# Estimates from a network trained on simulations for materials that may not exist (not first-principles results)

ML-HSE06 + spin-orbit coupling predicts that the In<sub>0.625</sub>Al<sub>0.375</sub>As<sub>0.75</sub>Sb<sub>0.25</sub>/In<sub>0.5625</sub>Al<sub>0.4375</sub>As<sub>0.5</sub>P<sub>0.1875</sub>Sb<sub>0.3125</sub> interface, (001) orientation, at the in-plane lattice constant of InAs (remark: this method failed a lab check) has an electron barrier from the first layer into the second of 0.19 eV.
ML-HSE06 + spin-orbit coupling predicts that the Al<sub>x</sub>Ga<sub>1−x</sub>Sb (x = 0.1875)/InAs<sub>1−x</sub>Sb<sub>x</sub> (x = 0.1875) interface, (110) orientation, at the in-plane lattice constant of GaAs<sub>0.25</sub>Sb<sub>0.75</sub> (remark: this method failed a lab check) has an electron barrier from the first layer into the second of -0.91 eV.
ML-HSE06 + spin-orbit coupling gives In0.1875Al0.1875Ga0.625Sb/Cd0.8125Mg0.1875S0.4375Se0.5625 on InP(001) (remark: this method failed a lab check) an electron barrier from the first layer into the second of -0.70 eV.
ML-HSE06 + spin-orbit coupling predicts that the CdSe/In<sub>0.6875</sub>Al<sub>0.0625</sub>Ga<sub>0.25</sub>As<sub>0.375</sub>P<sub>0.625</sub> interface, (001) orientation, at the in-plane lattice constant of GaAs (remark: this method failed a lab check) has an electron barrier from the first layer into the second of 0.46 eV.